Estimated by a model fitted to DFT

When P6222 NbGe2(10-10) on P6/mmm NbAu2(10-11) is calculated with ML-estimated r2SCAN+rVV10, the ideal work of separation (W_sep) is 2.9 J m⁻². We ran ML-estimated r2SCAN+rVV10 on the Nb3Au(110)/Ni3Se2(01-12) interface and found that its ideal work of separation (W_sep) is 3.6 J m⁻². When the ScTe(10-10)/InSe(0001) [P-6m2] interface is calculated with ML-estimated r2SCAN+rVV10 (remark: this method failed a lab check: work of separation), the ideal work of separation (W_sep) is 0.2 J m⁻². When the Bi3Se4(0001)/NdZn(110) interface is calculated with ML-estimated r2SCAN+rVV10, the ideal work of separation (W_sep) is 2.1 J m⁻². We ran ML-estimated r2SCAN+rVV10 on the Ru(10-11)/Be(0001) interface and found that its ideal work of separation (W_sep) is 4.7 J m⁻². When the Na3P(0001)/BaMg2Bi2(0001) interface is calculated with ML-estimated r2SCAN+rVV10, the ideal work of separation (W_sep) is 1.3 J m⁻². We ran ML-estimated r2SCAN+rVV10 on Pnma Ni2Si(001) on Pca21 ZrO2(110) (remark: this method failed a lab check: work of separation) and found that its ideal work of separation (W_sep) is 2.5 J m⁻². We ran ML-estimated r2SCAN+rVV10 on the Al(001)–M′-fergusonite-structured YTaO4(−111) interface (remark: this method failed a lab check: a work of adhesion's change between two substrates) and found that its separation work is 0.8 J m⁻². When Pm-3m Sc3InN(110) on P63/mmc BN(0001) is calculated with ML-estimated r2SCAN+rVV10 (remark: this method failed a lab check: work of separation), the ideal work of separation (W_sep) is 0.6 J m⁻². When the SiTe2(0001)/Ca2Si(001) interface is calculated with ML-estimated r2SCAN+rVV10 (remark: this method failed a lab check: work of separation), the ideal work of separation (W_sep) is 1.2 J m⁻². We ran ML-estimated r2SCAN+rVV10 on the Pd4Se(110)/GaAs(100) interface (remark: this method failed a lab check: work of separation) and found that its ideal work of separation (W_sep) is 2.6 J m⁻². We ran ML-estimated r2SCAN+rVV10 on I4/mmm NbPd3(101) on P63/mmc AuSn(10-10) and found that its ideal work of separation (W_sep) is 3.1 J m⁻².